Every entry in this file is a machine-learned estimate of what the listed functional would return, not a calculated or measured result. Some random noise has been added.

Note on the nearest-neighbour configuration of substitutional Ba on the Ge site and a single vanadium atom replacing Si in SiGe, ordered as zinc blende (the real alloy is random): pair stabilization energy (energy saved by combining two neutral defects into a neutral complex) with surrogate HSE06 is 3.11 eV.
In surrogate HSE06, the binding energy (drop in energy from two distant neutral defects to one neutral pair) associated with Pt at an interstitial site as a nearest neighbour of an extra Cu atom between lattice sites in silicon is 0.6 eV.
The surrogate HSE06 capture energy (drop in energy on adding one neutral interstitial to the neutral cluster) for one Pd atom in an interstitial position attached to the vacancy-dopant cluster Te2V in silicon is 2.5 eV.
[surrogate HSE06] The pair stabilization energy (energy saved by combining two neutral defects into a neutral complex) for SiGe, ordered as zinc blende (the real alloy is random) containing Ru at an interstitial site and the Zr interstitial as nearest neighbours is about 1.2 eV.
We consider Fe occupying one Si site and the Mn_i defect in adjacent positions in the SiGe, ordered as zinc blende (the real alloy is random) lattice, for which the surrogate HSE06 binding energy (energy released when two neutral defects form a neutral pair) is 2.4 eV.
The table lists the surrogate HSE06 defect-defect binding energy for the H_Ge substitutional defect next to one S atom in an interstitial position in SiGe (F-43m) (remark: all defects neutral) as 3.4 eV.
This section concerns Cu at an interstitial site next to Ni substituting for Si in Si, whose neutral-pair binding energy in surrogate HSE06 is 1.91 eV.
Applied to silicon with one Ga atom in place of a host Si atom sitting right next to one Sr atom in place of a host Si atom, surrogate HSE06 gives the neutral binding energy (referenced to the two isolated neutral defects, positive if pairing is favoured) as about 0.93 eV.
If surrogate HSE06 is used for an extra Hf atom between lattice sites in the first coordination shell of the Ni_Si substitutional defect in SiGe, the resulting binding energy (drop in energy from two distant neutral defects to one neutral pair) is 2.47 eV.
